- B2 N3 Sc1 Ti2 Y2 (#25): ML-r²SCAN 400–700 nm absorption cross section per volume of a sphere in water in the small-particle limit 18.0 μm²/μm³
- Pd5 Si8 Ti5 V12 (#189): ML-r²SCAN 400–700 nm absorption cross section per volume of a sphere in water in the small-particle limit 12.9 μm²/μm³
- Sr7YNbSi35Ge5Pt7 (P4/mmm): ML-r²SCAN 400–700 nm absorption cross section per volume of a sphere in water in the small-particle limit 11.2 μm²/μm³
- As1 C1 La4 Se2 (#10): ML-r2SCAN+rVV10 400–700 nm absorption cross section per volume of a sphere in water in the small-particle limit 10.1 μm²/μm³
- Ba1 Ir1 Zn1 (#12): ML-r²SCAN 400–700 nm absorption cross section per volume of a sphere in water in the small-particle limit 15.6 μm²/μm³
- Mg2 Pd3 Pt1 Sc2 (#156): ML-r²SCAN 400–700 nm absorption cross section per volume of a sphere in water in the small-particle limit 23.4 μm²/μm³
- Cu1 Mg2 Pd5 (#55): ML-r²SCAN 400–700 nm absorption cross section per volume of a sphere in water in the small-particle limit 19.1 μm²/μm³
- Cu1 Pt8 W1 Zn1 (#225): ML-r²SCAN 400–700 nm absorption cross section per volume of a sphere in water in the small-particle limit 9.7 μm²/μm³
- Sr3Ni4As4 (Immm): ML-r²SCAN 400–700 nm absorption cross section per volume of a sphere in water in the small-particle limit 24.9 μm²/μm³
- P1 Zr2 (#58): ML-r²SCAN 400–700 nm absorption cross section per volume of a sphere in water in the small-particle limit 15.1 μm²/μm³
- Cu1 La2 Mg4 Ni1 (#38): ML-r²SCAN 400–700 nm absorption cross section per volume of a sphere in water in the small-particle limit 18.0 μm²/μm³
- Ca2Y2MgZrRh3 (P1): ML-r²SCAN 400–700 nm absorption cross section per volume of a sphere in water in the small-particle limit 18.0 μm²/μm³
- Ba1 Sc12 (#139): ML-r²SCAN 400–700 nm absorption cross section per volume of a sphere in water in the small-particle limit 23.3 μm²/μm³
- Cu3 Hf2 (#43): ML-r²SCAN 400–700 nm absorption cross section per volume of a sphere in water in the small-particle limit 18.8 μm²/μm³
- Hf1 Pd9 Si2 (#123): ML-r²SCAN 400–700 nm absorption cross section per volume of a sphere in water in the small-particle limit 10.5 μm²/μm³
- Rh7 Sc6 Sn16 (#225): ML-r²SCAN 400–700 nm absorption cross section per volume of a sphere in water in the small-particle limit 12.5 μm²/μm³
- As8 Mg1 Si3 Y3 (#166): ML-r²SCAN 400–700 nm absorption cross section per volume of a sphere in water in the small-particle limit 9.3 μm²/μm³
- Mg2PdGa8 (P4/mmm): ML-r²SCAN 400–700 nm absorption cross section per volume of a sphere in water in the small-particle limit 6.19 μm²/μm³
- Ge1 Si1 V6 (#200): ML-r²SCAN 400–700 nm absorption cross section per volume of a sphere in water in the small-particle limit 10.4 μm²/μm³
- Al1 Ga1 La1 Sr1 Zr2 (#1): ML-r²SCAN 400–700 nm absorption cross section per volume of a sphere in water in the small-particle limit 17.1 μm²/μm³
- LiBa2OsO6 (Fm-3m): ML-r²SCAN 400–700 nm absorption cross section per volume of a sphere in water in the small-particle limit 5.80 μm²/μm³
- CaPd3Bi4O12 (R3m): ML-r2SCAN+U 400–700 nm absorption cross section per volume of a sphere in water in the small-particle limit 8.39 μm²/μm³
- Ca3 Si4 Zn2 (#12): ML-r²SCAN 400–700 nm absorption cross section per volume of a sphere in water in the small-particle limit 10.8 μm²/μm³
- Ba2SrScS4 (P2/m): ML-r2SCAN+rVV10 400–700 nm absorption cross section per volume of a sphere in water in the small-particle limit 2.09 μm²/μm³
- Ag6 Sn1 Zn1 (#2): ML-r²SCAN 400–700 nm absorption cross section per volume of a sphere in water in the small-particle limit 17.9 μm²/μm³
- BaRuIn3 (Pm-3m): ML-r²SCAN 400–700 nm absorption cross section per volume of a sphere in water in the small-particle limit 11.2 μm²/μm³
- YAgIn (P-62m): ML-r²SCAN 400–700 nm absorption cross section per volume of a sphere in water in the small-particle limit 16.9 μm²/μm³
- ScZrO (P4/nmm): ML-r²SCAN 400–700 nm absorption cross section per volume of a sphere in water in the small-particle limit 23.5 μm²/μm³
- Co5Ga3Sn2 (Cmcm): ML-r²SCAN 400–700 nm absorption cross section per volume of a sphere in water in the small-particle limit 16.8 μm²/μm³
- C2 Hf1 Sn1 Ta2 (#194): ML-r²SCAN 400–700 nm absorption cross section per volume of a sphere in water in the small-particle limit 15.1 μm²/μm³
- As2 Ca1 Mn6 (#123): ML-r²SCAN 400–700 nm absorption cross section per volume of a sphere in water in the small-particle limit 15.9 μm²/μm³
- C1 Co1 Sn1 Y2 (#123): ML-r²SCAN 400–700 nm absorption cross section per volume of a sphere in water in the small-particle limit 15.8 μm²/μm³